Wherever a method is named below, the value is a machine-learned estimate of what it would give, not a calculation or measurement. Some random noise has been added.

ML-HSE06 association energy (energy released on pairing, with all species neutral) for substitutional Ba on the Zr site and a vacancy left by a missing Hf atom side by side in Hf0.5Zr0.5O2 in hafnia's polar orthorhombic form, with Hf and Zr in alternate (001) planes: 0.80 eV.
Entry for one Si atom in place of a host O atom directly beside a single Sb atom replacing O in In2O3 (Ia-3): ML-HSE06 pair binding energy (energy of the isolated neutral defects minus that of the neutral pair) = -0.1 eV.
The ML-HSE06 result for the association energy (energy released on pairing, with all species neutral) of Si2N2O containing Pd at an interstitial site and one Ga atom in place of a host Si atom as nearest neighbours is 4.76 eV.
ML-HSE06 puts the neutral-pair binding energy (positive when the pair is more stable than its separate neutral parts) for a defect pair in quartz-type GeO2 with the P-on-Ge substitution next to Bi substituting for O at about 1.6 eV.
